Rough figures, taken from calculations and perturbed at random

4H-SiC, substitutional boron on the silicon site next to substitutional boron on the silicon site (BSi–BSi)
functional: approximate hybrid DFT (HSE06)
(0/-1) CTL below the CBM: 2.36 eV

rhombohedral perovskite LaAlO3, substitutional nitrogen on the oxygen site next to substitutional silicon on the aluminum site (NO–SiAl)
functional: approximate hybrid DFT (HSE06)
(+4/+1) CTL below the CBM: 3.74 eV

monoclinic ZrO2 (P21/c), Al on Zr's site next to Ge on Zr's site
functional: approximate hybrid DFT (HSE06)
(-1/-3) CTL below the CBM: 1.17 eV

α-Al2O3 (R-3c), interstitial O next to interstitial O
functional: approximate hybrid DFT (HSE06)
(0/-2) CTL below the CBM: 4.09 eV

MgO, substitutional boron on the magnesium site next to the hydrogen interstitial (B_Mg–H_i)
functional: approximate hybrid DFT (HSE06)
remark: at or just beyond a band edge in HSE06
(0/-2) CTL below the CBM: 0.33 eV

cuprite Cu2O, substitutional chlorine on the oxygen site next to substitutional chlorine on the oxygen site (ClO–ClO)
functional: approximate hybrid DFT (HSE06)
(0/-1) CTL below the CBM: 1.17 eV

monoclinic ordered Hf0.5Zr0.5O2 (Pc), substitutional tungsten on the hafnium site next to the hafnium vacancy (WHf–VHf), ordered alloy phase
functional: approximate hybrid DFT (HSE06)
remark: W_Hf–v_Hf can rearrange into a lower defect; a level of W_Hf–v_Hf may be missing
(-2/-3) CTL below the CBM: 1.5 eV

GaAs, substitutional beryllium on the gallium site next to substitutional oxygen on the arsenic site (BeGa–OAs)
functional: approximate hybrid DFT (HSE06)
remark: the host may rearrange around Be_Ga–O_As(-2)
(0/-2) CTL below the CBM: 0.43 eV

AlN, substitutional boron on the aluminum site next to substitutional hafnium on the aluminum site (BAl–HfAl)
functional: approximate hybrid DFT (HSE06)
(+2/+1) CTL below the CBM: 5.21 eV

monoclinic HfO2, substitutional sulfur on the oxygen site next to the lithium interstitial (S_O–Li_i)
functional: approximate hybrid DFT (HSE06)
remark: a level of S_O–Li_i may be missing
(+3/+1) CTL below the CBM: 3.39 eV

h-BN (P63/mmc), substitutional carbon on the nitrogen site (CN)
functional: approximate hybrid DFT (HSE06)
(0/-1) CTL below the CBM: 3.37 eV